# Machine-learning estimates for possibly hypothetical materials

Calculations on trigonal PdLi2I6 in P-31m, no. 162 with ML-r²SCAN with spin–orbit coupling yield a CB spin-splitting coefficient α of 0.000 eV Å. With ML-r²SCAN with spin–orbit coupling, we obtain for monoclinic Pb3O3H2Br2 in C2/m, no. 12 a CB spin-splitting coefficient α of 0.000 eV Å. With ML-r²SCAN with spin–orbit coupling, we obtain for trigonal Nb3IBr7 in P3m1, no. 156 a CB spin-splitting coefficient α of 0.072 eV Å. Calculations on KRb13HgCl14 in P21/m with ML-r²SCAN with spin–orbit coupling yield a CB spin-splitting coefficient α of 0.000 eV Å. With ML-r²SCAN with spin–orbit coupling, we obtain for CaSnTeO6 in P-31c a CB spin-splitting coefficient α of 0.000 eV Å. With ML-r²SCAN with spin–orbit coupling, we obtain for triclinic C14H14TiI2N2O in P-1, no. 2 a CB spin-splitting coefficient α of 0.000 eV Å. With ML-r²SCAN with spin–orbit coupling, we obtain for monoclinic AcYRb2Se4 in P2/m, no. 10 a CB spin-splitting coefficient α of 0.000 eV Å. Calculations on orthorhombic KFr3F4 in Cmmm, no. 65 with ML-r²SCAN with spin–orbit coupling yield a CB spin-splitting coefficient α of 0.000 eV Å. With ML-r²SCAN with spin–orbit coupling, we obtain for orthorhombic SnBa3O4 in Pmm2, no. 25 a CB spin-splitting coefficient α of 0.214 eV Å. With ML-r²SCAN with spin–orbit coupling, we obtain for TlK2PuO5 in Immm a CB spin-splitting coefficient α of 0.000 eV Å. With ML-r²SCAN with spin–orbit coupling, we obtain for monoclinic Ba7B4O13 in C2/c, no. 15 a CB spin-splitting coefficient α of 0.000 eV Å. Calculations on triclinic C8H9FOSe in P-1, no. 2 with ML-r²SCAN with spin–orbit coupling yield a CB spin-splitting coefficient α of 0.000 eV Å. With ML-r²SCAN with spin–orbit coupling, we obtain for orthorhombic TaOF3 in Cmcm, no. 63 a CB spin-splitting coefficient α of 0.000 eV Å. With ML-r²SCAN with spin–orbit coupling, we obtain for monoclinic CuCoKCl3 in C2/c, no. 15 a CB spin-splitting coefficient α of 0.000 eV Å. Calculations on tetragonal NaCsSe in P4/nmm, no. 129 with ML-r²SCAN with spin–orbit coupling yield a CB spin-splitting coefficient α of 0.000 eV Å. With ML-r²SCAN with spin–orbit coupling, we obtain for tetragonal Ba2SiP4 in I-42d, no. 122 a CB spin-splitting coefficient α of 0.058 eV Å. Calculations on CeHfN2Te in P21/m with ML-r²SCAN with spin–orbit coupling yield a CB spin-splitting coefficient α of 0.000 eV Å. With ML-r²SCAN with spin–orbit coupling, we obtain for BaV2O6 in P-31m a CB spin-splitting coefficient α of 0.000 eV Å. With ML-r²SCAN with spin–orbit coupling, we obtain for tetragonal HgTl3Br5 in I4/mcm, no. 140 a CB spin-splitting coefficient α of 0.000 eV Å. With ML-r²SCAN with spin–orbit coupling, we obtain for Rb2SeBr2Cl4 in I4/mmm a CB spin-splitting coefficient α of 0.000 eV Å. With ML-r²SCAN with spin–orbit coupling, we obtain for triclinic P18H15FSn2O2 in P-1, no. 2 a CB spin-splitting coefficient α of 0.000 eV Å. With ML-r²SCAN with spin–orbit coupling, we obtain for trigonal CdAsInI6 in P-31c, no. 163 a CB spin-splitting coefficient α of 0.000 eV Å. With ML-r²SCAN with spin–orbit coupling, we obtain for triclinic Ca5BeGe2W2N10 in P-1, no. 2 a CB spin-splitting coefficient α of 0.000 eV Å. Calculations on triclinic Ti10H22O4SeSn2 in P-1, no. 2 with ML-r²SCAN with spin–orbit coupling yield a CB spin-splitting coefficient α of 0.000 eV Å.